Values estimated by a neural network for possibly hypothetical materials (not simulated directly)

compound	functional	remark	result
P42/mnm SnO2(110) on I-42m Cu2CdGeSe4(001)	ML-r2SCAN+rVV10 with HSE06 band edges	-	valence band step from Cu2CdGeSe4 to SnO2 -2.88 eV
trigonal BaMg2Bi2(0001) on antifluorite sodium telluride (110)	ML-r2SCAN+rVV10 with HSE06 band edges	-	valence band step from Na2Te to BaMg2Bi2 1.93 eV
tetragonal germanium dioxide (100) on hexagonal lithium peroxide (10-12)	ML-r2SCAN+rVV10 with HSE06 band edges	-	valence band step from LiO to GeO2 -1.03 eV
pyrochlore gadolinium stannate (110) on hexagonal beryllium oxide (10-10)	ML-r2SCAN+rVV10 with HSE06 band edges	4f levels left out	valence band step from BeO to Gd2Sn2O7 0.45 eV
cubic germanium(110) on cubic copper(I) chloride (110)	ML-r2SCAN+rVV10 with HSE06 band edges	-	valence band step from CuCl to Ge 1.19 eV
cubic strontium selenide (100) on cubic magnesium selenide (100)	ML-r2SCAN+rVV10 with HSE06 band edges	-	valence band step from MgSe to SrSe -0.10 eV
I41/a BaMoO4(101) on Fm-3m Be2C(111)	ML-r2SCAN+rVV10 with HSE06 band edges	-	valence band step from Be2C to BaMoO4 -4.85 eV
tetragonal magnesium fluoride (100) on cuprite cuprous oxide (111)	ML-r2SCAN+rVV10 with HSE06 band edges	-	valence band step from Cu2O to MgF2 -5.54 eV
Fm-3m SrS(100) on P4/nmm Bi2OS2(001)	ML-r2SCAN+rVV10 with HSE06 band edges	-	valence band step from Bi2OS2 to SrS -0.31 eV
tetragonal copper indium diselenide (110) on monoclinic SrBi2O4(100)	ML-r2SCAN+rVV10 with HSE06 band edges	-	valence band step from SrBi2O4 to CuInSe2 1.70 eV
rhombohedral neodymium aluminate (0001) on rhombohedral alumina(0001)	ML-r2SCAN+rVV10 with HSE06 band edges	4f levels left out	valence band step from Al2O3 to NdAlO3 -0.24 eV
B3 aluminum antimonide (100) on orthorhombic SrCaGe(001)	ML-r2SCAN+rVV10 with HSE06 band edges	-	valence band step from SrCaGe to AlSb -0.32 eV
Fd-3m ZnAl2O4(110) on Cmc21 K2S3(110), fit 2	ML-r2SCAN+rVV10 with HSE06 band edges	-	valence band step from K2S3 to ZnAl2O4 -2.73 eV
orthorhombic germanium monosulfide (100) on titanium dioxide (101) [P42/mnm], lattice match 2	ML-r2SCAN+rVV10 with HSE06 band edges	-	valence band step from TiO2 to GeS 2.44 eV
titanium dioxide (101) [I41/amd] on rhombohedral RbLaO2(10-14)	ML-r2SCAN+rVV10 with HSE06 band edges	-	valence band step from RbLaO2 to TiO2 -1.44 eV
P42/mnm GeO2(100) on P63/mmc LiNbO2(0001), fit 2	ML-r2SCAN+rVV10 with HSE06 band edges	-	valence band step from LiNbO2 to GeO2 -3.72 eV
cubic germanium telluride (110) on rhombohedral chromium(III) chloride (0001)	ML-r2SCAN+rVV10 with HSE06 band edges	-	valence band step from CrCl3 to GeTe 3.42 eV
hexagonal cadmium selenide (0001)A on cubic zinc sulfide (110)	ML-r2SCAN+rVV10 with HSE06 band edges	-	valence band step from ZnS to CdSe 0.59 eV
P63/mmc GaSe(0001) on P3221 SiO2(01-11)	ML-r2SCAN+rVV10 with HSE06 band edges	-	valence band step from SiO2 to GaSe 3.78 eV
orthorhombic calcium bromide (010) on tetragonal tin dioxide (100)	ML-r2SCAN+rVV10 with HSE06 band edges	-	valence band step from SnO2 to CaBr2 1.51 eV
monoclinic bismuth dioxide (100) on rhombohedral alumina(01-12), lattice match 2	ML-r2SCAN+rVV10 with HSE06 band edges	-	valence band step from Al2O3 to BiO2 0.69 eV
antifluorite sodium oxide (111) on scheelite-type CaZnF4(101)	ML-r2SCAN+rVV10 with HSE06 band edges	-	valence band step from CaZnF4 to Na2O 3.65 eV
cubic zirconia(110) on tetragonal InPS4(100)	ML-r2SCAN+rVV10 with HSE06 band edges	-	valence band step from InPS4 to ZrO2 0.26 eV
orthorhombic yttrium fluoride (010) on triclinic calcium pyrovanadate (001)	ML-r2SCAN+rVV10 with HSE06 band edges	-	valence band step from Ca2V2O7 to YF3 -2.57 eV